Properties predicted by machine learning for materials that may not exist (not first-principles results):

When Ir (111)/WO2 (100) (tugarinovite structure) is calculated with ML-r2SCAN+rVV10 (remark: this method failed a lab check), the work of interfacial separation per unit area is 2.21 J/m2.
We ran ML-r2SCAN+rVV10 on Ir (001)/MoSi2 (001) (molybdenum disilicide structure) (remark: this method failed a lab check) and found that its work of interfacial separation per unit area is 5.54 J/m2.
We ran ML-r2SCAN+rVV10 on CuAu(101) on TiSi2(001) (C54 structure) (remark: this method failed a lab check) and found that its work of interfacial separation per unit area is 2.77 J/m2.
We ran ML-r2SCAN+rVV10 on Fe (110)/CaO (110) (rock salt structure) (remark: this method failed a lab check) and found that its work of interfacial separation per unit area is 1.92 J/m2.
When CuPd(110) on TiSi2(111) (C49 structure) is calculated with ML-r2SCAN+rVV10 (remark: this method failed a lab check), the work of interfacial separation per unit area is 3.42 J/m2.
When Pd (001)/Al2SiO5 (001) (andalusite structure) is calculated with ML-r2SCAN+rVV10 (remark: this method failed a lab check), the work of interfacial separation per unit area is 1.04 J/m2.
When Pt (111)/Pd2Si (11−21) (Fe2P structure) is calculated with ML-r2SCAN+rVV10 (remark: this method failed a lab check), the work of interfacial separation per unit area is 3.74 J/m2.
When CuZn (110)/Sn-ended Ti2SnC (0001) (211 MAX structure) is calculated with ML-r2SCAN+rVV10 (remark: this method failed a lab check), the work of interfacial separation per unit area is 2.00 J/m2.
When Cu (001)/LaPO4 (001) (monazite structure) is calculated with ML-r2SCAN+rVV10 (remark: this method failed a lab check), the work of interfacial separation per unit area is 0.76 J/m2.
We ran ML-r2SCAN+rVV10 on Ir (001)/Ni2Si (101) (Co2Si structure) (remark: this method failed a lab check) and found that its work of interfacial separation per unit area is 4.95 J/m2.
When CuAu(101) on Sr2TiO4(001) (K2NiF4 structure) is calculated with ML-r2SCAN+rVV10 (remark: this method failed a lab check), the work of interfacial separation per unit area is 0.92 J/m2.
We ran ML-r2SCAN+rVV10 on Cu(111) on Al2SiO5(101) (andalusite structure) (remark: this method failed a lab check) and found that its work of interfacial separation per unit area is 0.71 J/m2.
When Mg (0001)/InTaO4 (010) (wolframite structure) is calculated with ML-r2SCAN+rVV10 (remark: this method failed a lab check), the work of interfacial separation per unit area is 1.66 J/m2.
When Sn (100)/Mo-ended Mo3Si (110) (A15 structure) is calculated with ML-r2SCAN+rVV10 (remark: this method failed a lab check), the work of interfacial separation per unit area is 3.05 J/m2.
When Mo (110)/ZrSi (111) (FeB structure) is calculated with ML-r2SCAN+rVV10 (remark: this method failed a lab check), the work of interfacial separation per unit area is 4.05 J/m2.
When Bi (0001)/RuSi (110) (caesium chloride structure) is calculated with ML-r2SCAN+rVV10 (remark: this method failed a lab check), the work of interfacial separation per unit area is 1.04 J/m2.